According to ML-r2SCAN+U, TeP₂O₇ [No. 5] has a hole effective mass of 3.2 m0.
According to ML-r2SCAN meta-GGA, Co₂Pt₃Cu [No. 123] has a plasma energy of 6.6 eV.
According to ML-r2SCAN with hybrid band edges, the a-PrYO₃/gallium nitride interface (remark: a learned potential made the glass; this method failed a lab check; 4f levels left out) has a CBO (insulator − the semiconductor) of 1.4 eV.
At the ML-r2SCAN meta-GGA level, Cs3NaMg2I8 [P-1] shows a hole effective mass of 3 m0.
At the ML-r2SCAN meta-GGA level, Na3H2At [I4/mmm] shows an ε_∞ (r2SCAN) of 3.3.
At the ML-r2SCAN with HSE06's shift level, amorphous La74Zr26 oxide (remark: a learned potential made the glass; this method failed a lab check) shows an estimated Tauc optical gap of 5.1 eV.
At the ML-HSE06 hybrid DFT level, La₁₀Cu₃Si₂Rh₆ [No. 71] shows an estimated E_g of 0.0 eV.
At the ML-r2SCAN+rVV10 level, SbAs₄ [No. 10] shows an estimated E_g of 0.0 eV.
According to ML-r2SCAN+rVV10, Fm-3m Cu(100) on I41/amd TiO2(101) (remark: this method failed a lab check) has a work of separation W_sep of 0.9 J m⁻².
At the ML-r2SCAN+rVV10 level, Sn3InTe2 [Immm] shows a rigidity modulus of 21 GPa.
At the ML-r2SCAN meta-GGA level, WTiRh2 [Pmm2] shows a bulk modulus of 255 GPa.
According to ML-r2SCANh, Cd₅Zn₇S₁₂ [No. 5] has an electronic part of the relative permittivity (ε_el) of 5.2.
According to ML-r2SCAN meta-GGA, Tb3Ag4Sn2Ge2 [Cc] has an electrical resistivity at 300 K of 39 micro-ohm cm.
At the ML-r2SCAN+rVV10 level, Sn₆Yb₂As₂Te₅ [No. 166] shows a formation energy from the elements of -0.6 eV atom⁻¹.
According to ML-r2SCAN meta-GGA, NaSc3S4 [R-3m] has an estimated E_g of 0.0 eV.
At the ML-r2SCAN+rVV10 level, La₄YAsS₂ [No. 10] shows a bulk modulus of 62 GPa.
According to ML-r2SCAN+rVV10, Fm-3m CaTe(100) on Pnma BiCuS2(001) (remark: this method failed a lab check) has a work of separation W_sep of 0.5 J m⁻².
At the ML-r2SCAN+rVV10 with HSE06 band edges level, Fm-3m CsF(110) on R-3m RbHoSe2(10-14) (remark: 4f levels left out) shows a VBO (film − the substrate) of -4.1 eV.
At the ML-r2SCAN meta-GGA level, a dilute In solute in gold [No. 225] shows a dissolution energy from the elemental solute of -0.6 eV.
According to ML-r2SCAN meta-GGA, ScAu₃ [No. 59] has an estimated E_g of 0.0 eV.
At the ML-r2SCAN meta-GGA level, CTiO₄ [No. 13] (300 K) shows an isotope-pure lattice thermal conductivity (LTC) of 5 W/m-K.
At the ML-r2SCAN meta-GGA level, ZrNb₂Ga₄ [No. 139] shows a plasma energy of 2.4 eV.
At the ML-r2SCAN meta-GGA level, a neutral missing Cu atom (VCu) in Mn₁₂Cu₆O₁₉ [No. 227] (Cu-rich chemical potentials) shows a formation enthalpy of 0.2 eV.
According to ML-DD-RSH-CAM, a vanadium-on-Ga antisite defect in GaGe₄V₂₀S₄₀ [No. 82] (remark: further charges may be stable) has a trap level E_t − E_v (0/-) of 1.0 eV.
At the ML-r2SCAN+rVV10 level, defect chalcopyrite zinc indium telluride (remark: without LO-TO splitting) shows a highest Γ-point phonon frequency of 185 cm^-1.
At the ML-r2SCAN meta-GGA level, Ca₄V₂CuSi₂O₁₄ [No. 2] shows a formation energy from the elements of -2.9 eV atom⁻¹.
According to ML-r2SCAN meta-GGA, a stack with a mixed oxide of actinium (75%) and zirconium (25%) between amorphous SiO₂ and amorphous HfO₂ (remark: a learned potential made the glass; this method failed a lab check; the HfO2 is largely crystalline) has a V_th shift of -0.51 V.
According to ML-HSE06 + spin-orbit coupling, the SiGe (Ge fraction 0.78125)/SiGe (Ge fraction 0.84375) heterojunction on a (110) Ge substrate (remark: this method failed a lab check) has a CBO (second layer − the first layer) of 0.0 eV.
At the ML-r2SCAN+rVV10 level, glassy (ZrO₂)₀.₇₅₈(Al₂O₃)₀.₁₂₄(Y₂O₃)₀.₁₁₈ (remark: a learned potential made the glass) shows a volumetric mass density of 5.1 g/cm^3.
At the ML-r2SCAN+rVV10 with HSE06 band edges level, bismuth (0001) bonded to valentinite-type antimony trioxide (100) shows a φ_Bn of 1.4 eV.
At the ML model of the study of a defect (r2SCAN, against HSE06's band edges) level, the Cu interstitial (Cuᵢ) in Mg₁₅PdS₁₆ [No. 2] (remark: further charges may be stable) shows a defect formation enthalpy at mid-gap E_F under the growth conditions most favourable to the defect of 1.2 eV.
According to ML-r2SCAN meta-GGA, Cu7Si2Co10 [P-6m2] has an estimated E_g of 0.0 eV.